Estimated by a model fitted to DFT

| Formula | Space group | System | Functional | Result |
|---|---|---|---|---|
| cubic diamond (C) | - | complex of a substitutional As impurity and a substitutional Na impurity (As<sub>C</sub>–Na<sub>C</sub>) | estimated HSE06 | complex binding energy for As<sub>C</sub><sup>+</sup> + Na<sub>C</sub><sup>+</sup> → (As<sub>C</sub>–Na<sub>C</sub>)<sup>2+</sup> (positive means attraction) 1.25 eV |
| beta-Ga<sub>2</sub>O<sub>3</sub> | No. 12 | complex of La replacing Ga and Li replacing Ga (La<sub>Ga</sub>–Li<sub>Ga</sub>) | ML-HSE06 | complex binding energy for La<sub>Ga</sub><sup>0</sup> + Li<sub>Ga</sub><sup>-</sup> → (La<sub>Ga</sub>–Li<sub>Ga</sub>)<sup>-</sup> (positive means attraction) 0.62 eV |
| theta-Al<sub>2</sub>O<sub>3</sub> | - | complex of B replacing Al and P replacing Al (B<sub>Al</sub>–P<sub>Al</sub>) | ML-estimated HSE06 | complex binding energy for B<sub>Al</sub><sup>0</sup> + P<sub>Al</sub><sup>0</sup> → (B<sub>Al</sub>–P<sub>Al</sub>)<sup>0</sup> (positive means attraction) 0.53 eV |
| ZnO | - | complex of a Zn-on-O antisite and interstitial Li (Zn<sub>O</sub>–Li<sub>i</sub>) | estimated HSE06 | complex binding energy for Zn<sub>O</sub><sup>2+</sup> + Li<sub>i</sub><sup>+</sup> → (Zn<sub>O</sub>–Li<sub>i</sub>)<sup>3+</sup> (positive means attraction) -0.65 eV |
| zinc-blende SiGe | - | complex of interstitial H and interstitial Li (H<sub>i</sub>–Li<sub>i</sub>), an ordered alloy | ML-estimated HSE06 | complex binding energy for neutral pair from neutral constituents (positive means attraction) 1.69 eV |
| quartz (SiO<sub>2</sub>) | No. 154 | complex of interstitial Cr and a Si interstitial (Cr<sub>i</sub>–Si<sub>i</sub>) | ML-HSE06 | complex binding energy for neutral pair from neutral constituents (positive means attraction) 2.27 eV |
| beta-SiC | - | complex of Pt replacing C and Sn replacing C (Pt<sub>C</sub>–Sn<sub>C</sub>) | surrogate HSE06 | complex binding energy for neutral pair from neutral constituents (positive means attraction) 0.44 eV |
| monoclinic ZrO<sub>2</sub> | No. 14 | complex of Ca replacing Zr and interstitial Na (Ca<sub>Zr</sub>–Na<sub>i</sub>) | ML-estimated HSE06 | complex binding energy for neutral pair from neutral constituents (positive means attraction) 3.94 eV |
| GaN | - | complex of the Ga vacancy and a N interstitial (V<sub>Ga</sub>–N<sub>i</sub>) | ML-estimated HSE06 | complex binding energy for V<sub>Ga</sub><sup>2-</sup> + N<sub>i</sub><sup>+</sup> → (V<sub>Ga</sub>–N<sub>i</sub>)<sup>-</sup> (positive means attraction) 3.82 eV |
| baddeleyite-type HfO<sub>2</sub> | - | complex of K replacing Hf and Lu replacing Hf (K<sub>Hf</sub>–Lu<sub>Hf</sub>) | estimated HSE06 | complex binding energy for K<sub>Hf</sub><sup>+</sup> + Lu<sub>Hf</sub><sup>0</sup> → (K<sub>Hf</sub>–Lu<sub>Hf</sub>)<sup>+</sup> (positive means attraction) 0.51 eV |
| Si | - | complex of interstitial C and interstitial Mn (C<sub>i</sub>–Mn<sub>i</sub>) | ML-predicted HSE06 | complex binding energy for C<sub>i</sub><sup>-</sup> + Mn<sub>i</sub><sup>0</sup> → (C<sub>i</sub>–Mn<sub>i</sub>)<sup>-</sup> (positive means attraction) 2.23 eV |
| cassiterite (SnO<sub>2</sub>) | - | complex of C replacing O and Nb replacing Sn (C<sub>O</sub>–Nb<sub>Sn</sub>) | ML-predicted HSE06 | complex binding energy for C<sub>O</sub><sup>4+</sup> + Nb<sub>Sn</sub><sup>+</sup> → (C<sub>O</sub>–Nb<sub>Sn</sub>)<sup>5+</sup> (positive means attraction) -0.91 eV |
| diamond-cubic Ge | Fd-3m | Ba on Ge's site next to interstitial O | ML-estimated HSE06 | complex binding energy for Ba<sub>Ge</sub><sup>0</sup> + O<sub>i</sub><sup>0</sup> → (Ba<sub>Ge</sub>–O<sub>i</sub>)<sup>0</sup> (positive means attraction) 0.93 eV |
| CdTe | - | complex of La replacing Cd and Na replacing Cd (La<sub>Cd</sub>–Na<sub>Cd</sub>) | estimated HSE06 | complex binding energy for La<sub>Cd</sub><sup>+</sup> + Na<sub>Cd</sub><sup>-</sup> → (La<sub>Cd</sub>–Na<sub>Cd</sub>)<sup>0</sup> (positive means attraction) 0.29 eV |
| wurtzite AlN | P63mc | Ca on Al's site next to interstitial N | surrogate HSE06 | complex binding energy for Ca<sub>Al</sub><sup>-</sup> + N<sub>i</sub><sup>-</sup> → (Ca<sub>Al</sub>–N<sub>i</sub>)<sup>2-</sup> (positive means attraction) -0.19 eV |
| monoclinic ZnGaInO<sub>4</sub> | No. 10 | complex of Si replacing Zn and Sn replacing Ga (Si<sub>Zn</sub>–Sn<sub>Ga</sub>), an ordered alloy | ML-HSE06 | complex binding energy for neutral pair from neutral constituents (positive means attraction) -0.59 eV |
| rhombohedral AlLaO<sub>3</sub> | - | complex of Se replacing O and interstitial Na (Se<sub>O</sub>–Na<sub>i</sub>) | surrogate HSE06 | complex binding energy for Se<sub>O</sub><sup>4+</sup> + Na<sub>i</sub><sup>+</sup> → (Se<sub>O</sub>–Na<sub>i</sub>)<sup>5+</sup> (positive means attraction) -0.26 eV |
| monoclinic ZrHfO<sub>4</sub> | No. 7 | complex of Ga replacing Zr and interstitial Cu (Ga<sub>Zr</sub>–Cu<sub>i</sub>), an ordered alloy | surrogate HSE06 | complex binding energy for E<sub>F</sub> at midgap (positive means attraction) 0.7 eV |
| cubic BN | - | complex of Mg replacing B and interstitial vanadium | ML-HSE06 | complex binding energy for neutral pair from neutral constituents (positive means attraction) 5.55 eV |
| ZrSiO4 | I41/amd | Re on Zr's site next to W on Zr's site | ML-HSE06 | complex binding energy for Re<sub>Zr</sub><sup>-</sup> + W<sub>Zr</sub><sup>-</sup> → (Re<sub>Zr</sub>–W<sub>Zr</sub>)<sup>2-</sup> (positive means attraction) 0.49 eV |
| InP | - | complex of Na replacing In and the In vacancy (Na<sub>In</sub>–V<sub>In</sub>) | ML-HSE06 | complex binding energy for E<sub>F</sub> at midgap (positive means attraction) 0.69 eV |
| CaF2 | Fm-3m | Ga on Ca's site next to Te on F's site | surrogate HSE06 | complex binding energy for Ga<sub>Ca</sub><sup>+</sup> + Te<sub>F</sub><sup>+</sup> → (Ga<sub>Ca</sub>–Te<sub>F</sub>)<sup>2+</sup> (positive means attraction) 1.01 eV |
| GaP | - | complex of Zr replacing Ga and interstitial Fe (Zr<sub>Ga</sub>–Fe<sub>i</sub>) | ML-estimated HSE06 | complex binding energy for Zr<sub>Ga</sub><sup>+</sup> + Fe<sub>i</sub><sup>0</sup> → (Zr<sub>Ga</sub>–Fe<sub>i</sub>)<sup>+</sup> (positive means attraction) 0.28 eV |
| GaAs | - | complex of Mg replacing Ga and interstitial Mn (Mg<sub>Ga</sub>–Mn<sub>i</sub>) | ML-predicted HSE06 | complex binding energy for neutral pair from neutral constituents (positive means attraction) 1.41 eV |
| zinc-blende BAs | - | complex of I replacing As and Nb replacing B (I<sub>As</sub>–Nb<sub>B</sub>) | ML-estimated HSE06 | complex binding energy for I<sub>As</sub><sup>2+</sup> + Nb<sub>B</sub><sup>0</sup> → (I<sub>As</sub>–Nb<sub>B</sub>)<sup>2+</sup> (positive means attraction) 0.59 eV |
| HfSiO4 | I41/amd | Mo on Si's site next to N on O's site | estimated HSE06 | complex binding energy for Mo<sub>Si</sub><sup>0</sup> + N<sub>O</sub><sup>-</sup> → (Mo<sub>Si</sub>–N<sub>O</sub>)<sup>-</sup> (positive means attraction) 0.38 eV |
| 2H-WSe<sub>2</sub> | No. 194 | complex of O replacing Se and Ta replacing W (O<sub>Se</sub>–Ta<sub>W</sub>) | surrogate HSE06 | complex binding energy for O<sub>Se</sub><sup>0</sup> + Ta<sub>W</sub><sup>-</sup> → (O<sub>Se</sub>–Ta<sub>W</sub>)<sup>-</sup> (positive means attraction) 0.27 eV |
| rutile GeO<sub>2</sub> | No. 136 | complex of As replacing Ge and S replacing O (As<sub>Ge</sub>–S<sub>O</sub>) | ML-HSE06 | complex binding energy for As<sub>Ge</sub><sup>+</sup> + S<sub>O</sub><sup>4+</sup> → (As<sub>Ge</sub>–S<sub>O</sub>)<sup>5+</sup> (positive means attraction) -1.1 eV |